# A fitted model's guesses for possibly hypothetical materials

Compound & Space group & Case & Method & Remark & Result \\
\hline
CuAu2O4 & P21/c & - & ML-r2SCAN+U and HSE06 & - & electronic contribution to the dielectric constant 6.2 \\
interface between Co and Ga2AsSb(001) & - & - & ML-r2SCAN with HSE06 band edges & this method failed a lab check & Schottky barrier height for electrons 0.2 eV \\
CdGa2GeAs4 & I-42m & - & ML-r2SCAN+rVV10 & - & isotopically pure average lattice thermal conductivity at room temperature (r2SCAN, BTE) 13 W/(m K) \\
a-TiGeOx (Ti:Ge = 69:31) & - & - & ML-r2SCAN+rVV10 & a learned potential made the glass & Young's modulus of elasticity 95 GPa \\
Ca2N3V & C2/c & - & ML-HSE06 hybrid DFT & - & electronic contribution to the dielectric constant 6.0 \\
amorphous Al35Si32Mg22Y11 oxide & - & - & ML-r2SCAN meta-GGA & a learned potential made the glass & formation energy -3.1 eV/atom \\
CoS6Sb3(10-1) surface & P21/m & from the bulk band edges & ML-HSE06 hybrid DFT & - & ionization energy 5.5 eV \\
MgZrO3 & Pnma & Mg and Zr on each other's sites, charge: 0 & ML-r2SCAN meta-GGA & - & close anti-site pair energy 1.0 eV \\
Pd(111) contact to monolayer ZrSe3 & - & - & ML-r2SCAN+rVV10 with HSE06 band edges & this method failed a lab check & Schottky barrier height for electrons 0.4 eV \\
BaCuSScTe2 & Cmcm & Br atom occupying a Te lattice site & ML-r2SCAN+rVV10 with HSE06 band edges & further charges may be stable & donor level (0/+) above Ev 1.0 eV \\
GaMo2Zn3 & P4132 & - & ML-r2SCAN meta-GGA & - & formation energy per atom 0.0 eV/atom \\
AuInSe2 & Fdd2 & - & ML-r2SCAN+rVV10 & - & G-modulus 10 GPa \\
Si2TaTi2(221) surface & P4/mbm & - & ML-GGA-PBEsol & - & surface formation energy 2.6 J/m² \\
B12LiN4Na3(010) surface & P21/c & from the bulk band edges & ML-r2SCAN+rVV10 & - & ionization energy 3.7 eV \\
BaCrO8V2(01-11) surface & P-3m1 & from the bulk band edges & ML-HSE06 hybrid DFT & - & ionization energy 8.0 eV \\
CoNb2O4Se2 & C2/m & - & ML-r2SCAN+rVV10 & without LO-TO splitting & highest-frequency Γ mode without LO–TO splitting 698 cm^-1 \\
CsSi & I-42m & - & ML-r2SCAN meta-GGA & - & G-modulus 6 GPa \\
AsBa2N6Na2Re & P21/m & - & ML-r2SCAN meta-GGA & - & formation energy per atom -0.7 eV/atom \\
CuS3SrY & Cmcm & - & ML-r2SCAN and r2SCAN+rVV10 & - & εs 14 \\
BaLu6Mg2O12 & P-6 & - & ML-r2SCAN meta-GGA & - & formation energy per atom -3.5 eV/atom \\
SrZr0.75Sn0.25O3/AgTaO3 on La0.5Y0.5Ga0.5Sc0.5O3(001) & - & - & an ML model of a dielectric-dependent hybrid + SOC & this method failed a lab check & band offset CBM(AgTaO3) − CBM(SrZr0.75Sn0.25O3) -2.0 eV \\
junction between KNbO3 and LaAl0.5Sc0.5O3, pseudomorphic on Sr0.5Pb0.5TiO3(001) & - & - & an ML model of a dielectric-dependent hybrid + SOC & this method failed a lab check & band offset CBM(LaAl0.5Sc0.5O3) − CBM(KNbO3) 3.5 eV \\
a-Ge–Si–Te–Se (8 at.% Ge, 16 at.% Si, 16 at.% Te and 60 at.% Se) & - & - & an ML model of a learned potential & - & mass density ρm 3.8 g cm⁻³ \\
SnC2O2N2H6I2 & P-1 & - & ML-r2SCAN and r2SCAN+rVV10 & - & electronic contribution to the dielectric constant 3.8 \\